Machine-learning estimates, not calculations

[ML-estimated r²SCAN+rVV10] SiO₂(001) [P4₁2₁2]/BAs(100) [F4̄3m] interface: work of separation = 2.29 J/m²
[ML-estimated r²SCAN+rVV10] TaSi₂(0001) [P6₄22]/Ba₂NF(0001) [R3̄m] interface (remark: this method failed a lab check: work of separation): work of separation = 1.46 J/m²
[ML-estimated r²SCAN+rVV10] Fe(110) [Im3̄m]/AlP(100) [F4̄3m] interface (remark: this method failed a lab check: work of separation): work of separation = 2.46 J/m²
[ML-estimated r²SCAN+rVV10] YCu₅(0001) [P6/mmm]/K₃As(0001) [P6₃/mmc] interface (remark: this method failed a lab check: work of separation): work of separation = 0.74 J/m²
[ML-estimated r²SCAN+rVV10] YAlO₃(001) [Pnma]/BaAu₂P₄(001) [Fddd] interface: work of separation = 0.81 J/m²
[ML-estimated r²SCAN+rVV10] NbAs(101) [I4₁md]/TmNiSb(110) [F4̄3m] interface (remark: this method failed a lab check: work of separation): work of separation = 2.61 J/m²
[ML-estimated r²SCAN+rVV10] ScGe(111) [Cmcm]/Ti₃AlC₂(0001) [P6₃/mmc] interface: work of separation = 3.3 J/m²
[ML-estimated r²SCAN+rVV10] TmTl(111) [Pm3̄m]/BeAl₂O₄(100) [Pnma] interface (remark: this method failed a lab check: work of separation): work of separation = 2.5 J/m²